Machine-learning estimates (not first-principles results)

Task: estimate the ML-r²SCAN+rVV10 with HSE06 band edges result for rhombohedral InSe (0001) covered by triclinic HfZrO₄ (101) [baddeleyite (-101)].
Answer: barrier height for holes going from the film to the substrate -1.63 eV

Task: estimate the ML-r²SCAN+U result for triclinic Cr₃Ga₄(PO₄)₆ (P1̄, No. 2) (remark: without LO-TO splitting).
Answer: maximum zone-center phonon frequency (no LO-TO splitting) 1230 cm-1

Task: estimate the ML-HSE06 result for rhombohedral AlS(0001) surface (R3̄m, No. 166) (from the bulk band edges).
Answer: E_vac − E_VBM 6.16 eV

Q: What does ML-r2SCAN give for a neutral palladium vacancy (VPd) in monoclinic PdPtSe₄ (P2/m, No. 10) (Pd-rich limit)?
A: The E_form is 2.67 eV.

Task: estimate the ML-r2SCAN result for triclinic Pb₂UO₂(AsO₄)₂ (P1̄, No. 2).
Answer: ε∞ (r2SCAN) 3.89

Task: estimate the ML-r2SCAN result for tetragonal Lu₂RuAl₄Ge₂(001) surface (I4/mmm, No. 139).
Answer: electron work function 2.90 eV

Task: estimate the ML-r²SCAN+rVV10 result for glassy Sn₃₂Te₆₈ (remark: a learned potential made the glass).
Answer: Young's modulus of elasticity 23.5 GPa

Q: What does ML-r²SCAN+rVV10 with HSE06 band edges give for R-3m Ti5Al2C3(0001) on F-43m GaN(110) (remark: this method failed a lab check)?
A: The Schottky barrier to the conduction band is 0.59 eV.

Q: What does ML-r²SCAN+U give for orthorhombic Ba₂Fe₁₂As₆WO₃₆ (Pnma, No. 62)?
A: The effective mass of electrons is 6.5 m₀.

Task: estimate the ML-r2SCAN result for monoclinic Ba₂Ta₆O₁₅(TeO₃)₂(010) surface (C2/m, No. 12) (from the bulk band edges).
Answer: E_vac − E_VBM 6.80 eV

Task: estimate the ML-r2SCAN result for WRh3 (P63/mmc).
Answer: ρ(300 K) 20.7 μΩ·cm

Q: What does ML-r²SCAN+rVV10 with HSE06 band edges give for bcc Mo (111)/rhombohedral MgCN₂ (011̄2) (remark: this method failed a lab check)?
A: The Schottky barrier to the conduction band is 1.88 eV.

Q: What does ML-r²SCAN+rVV10 with HSE06 band edges give for Pb (111) deposited on YTaO₄ (1̄11) (M′-fergusonite structure)?
A: The Schottky barrier to the conduction band is 1.48 eV.

Task: estimate the ML-r²SCAN+rVV10 with HSE06 band edges result for 1L-phosphorene contacted by VTe₂ (remark: this method failed a lab check).
Answer: Schottky barrier to the conduction band 0.96 eV

Task: estimate the ML-r2SCAN result for tetragonal GeCaF₆ (P4₁2₁2, No. 92) (at T = 300 K).
Answer: lattice thermal conductivity κ_pure of isotopically pure material 2.01 W m-1 K-1

Task: estimate the ML-r²SCAN+U+rVV10 result for monoclinic AgCrBr₄ (P2/m, No. 10).
Answer: heat of formation -0.76 eV atom⁻¹

Task: estimate the ML-RPBE result for tetragonal Hf₅Ga₁₈Ag₅(001) surface (P4/n, No. 85).
Answer: CO adsorption energy (RPBE) -0.64 eV

Q: What does ML-r²SCAN with HSE06's shift give for glassy Ba₆In₇₉Te₁₅ (remark: a learned potential made the glass; this method failed a lab check)?
A: The predicted E_Tauc is 0.83 eV.

Task: estimate the ML-r²SCAN+rVV10 with HSE06 band edges result for trigonal CaMg₂N₂ (0001) covered by 4H-CdBr₂ (0001) [4H polytype].
Answer: barrier height for holes going from the film to the substrate -3.58 eV

Q: What does ML-r2SCAN give for Mn3S4 (C2/m)?
A: The modulus of rigidity (G) is 31.8 GPa.

Q: What does ML-r2SCAN give for monoclinic Ca₂AgNi₂(AsO₄)₃(100) surface (C2/c, No. 15)?
A: The surface energy σ is 0.78 J m⁻².

Task: estimate the ML-r2SCAN result for X1-Lu₂SiO₅.
Answer: B0 138 GPa

Task: estimate the ML-r²SCAN+D4 result for monoclinic Ra₁₈MnCd₃P₂N₆ (P2₁, No. 4).
Answer: modulus of rigidity (G) 8.8 GPa

Q: What does ML-r²SCAN+rVV10 give for hexagonal Hf₅Al₃N (101̄0)/fcc Al (100) (remark: this method failed a lab check)?
A: The work of separation is 2.81 J m⁻².

Q: What does ML-r2SCAN give for a dilute S solute in Ta (Im-3m)?
A: The enthalpy of dissolution of the solute from its elemental form is -0.08 eV.

Q: What does ML-r²SCAN+rVV10 give for tetragonal MgZnS₂ (P4/mmm, No. 123)?
A: The modulus of rigidity (G) is 56 GPa.

Task: estimate the ML-HSE06 result for interstitial O in MgTa2O5 (Cmcm) (remark: further charges may be stable).
Answer: ε(+1/0) − Ev 0.18 eV

Task: estimate the ML-r2SCAN result for cubic K₂BiPuO₆ (Fm3̄m, No. 225).
Answer: average linear thermal expansion coefficient at 300 K 12.1 ppm/°C

Task: estimate the ML-r²SCAN+D3 result for glassy S₉Sb₁₈Si₁₀Te₆₃ (remark: a learned potential made the glass).
Answer: energy of formation -0.04 eV atom⁻¹

Q: What does ML-r2SCAN give for rhombohedral Y₃Se₃TeCl (R3m, No. 160)?
A: The ε∞ (r2SCAN) is 5.75.

Q: What does ML-r²SCAN+rVV10 with HSE06 band edges give for I4/mmm ZrH2(101) on I4mm Pb2ZrTiO6(110) [perovskite (100)] (remark: this method failed a lab check)?
A: The Schottky barrier to the conduction band is 0.40 eV.

Q: What does ML-r²SCAN+rVV10 with HSE06 band edges give for rhombohedral Ga₂O₃ (011̄2) covered by cubic ZnS (100)?
A: The barrier height for holes going from the film to the substrate is 1.79 eV.